# Properties predicted by machine learning for possibly hypothetical materials

ML-r²SCAN shifted to the HSE06 gap predicts that ZrAgCr₂F₆ (P1) has an ideal solar cell efficiency for a 0.5 μm thick absorber with direct absorption only of 8.7 %.
ML-r²SCAN+rVV10 shifted to the HSE06 gap gives SnN₂H₈O₂Cl₂ (P2₁/m) an ideal solar cell efficiency for a 0.5 μm thick absorber with direct absorption only of 0.0 %.
ML-r²SCAN+rVV10 shifted to the HSE06 gap gives Sn₂GaNaCl₆ (R3) an ideal solar cell efficiency for a 0.5 μm thick absorber with direct absorption only of 0.1 %.
ML-r²SCAN+rVV10 shifted to the HSE06 gap gives AgNa₂P (Cmcm) an ideal solar cell efficiency for a 0.5 μm thick absorber with direct absorption only of 25.6 %.
ML-r²SCAN+rVV10 shifted to the HSE06 gap predicts that TlAl₆Rb₂K₂CsCl₂₄ (P1̄) has an ideal solar cell efficiency for a 0.5 μm thick absorber with direct absorption only of 0.0 %.
ML-r²SCAN+U shifted to the HSE06 gap gives Mo₂VAlO₈ (P2/c) an ideal solar cell efficiency for a 0.5 μm thick absorber with direct absorption only of 24.9 %.
ML-r²SCAN shifted to the HSE06 gap gives Ag₅GeVO₇ (P2₁) an ideal solar cell efficiency for a 0.5 μm thick absorber with direct absorption only of 11.6 %.
ML-r²SCAN+U shifted to the HSE06 gap gives FeCrScO₆ (P3̄1c) an ideal solar cell efficiency for a 0.5 μm thick absorber with direct absorption only of 22.4 %.